ML estimates for known or invented materials (not simulated directly)

When Ti5OsSi12O36 (C2) is calculated with ML-r²SCAN, the electronic dielectric constant is 3.4.
We ran ML-r²SCAN on Ba4Ta2TeO12 (R3m) and found that its electronic dielectric constant is 4.2.
We ran ML-r²SCAN on CaGa2SiO6 (C2/c) and found that its electronic dielectric constant is 3.0.
We ran ML-r2SCAN+rVV10 and HSE06 on Ag2HF3 (Pnnm) and found that its electronic dielectric constant is 2.8.
We ran ML-r2SCAN and r2SCAN+rVV10 on Sb3YS6 (R-3) and found that its electronic dielectric constant is 9.
We ran ML-HSE on Cs6MnTe4 (P63mc) and found that its electronic dielectric constant is 3.9.
We ran ML-HSE on ordered LiIn0.5Al0.5SeS (P1) and found that its electronic dielectric constant is 4.5.
We ran ML-r²SCAN on Y3As5O12 (P1) and found that its electronic dielectric constant is 3.8.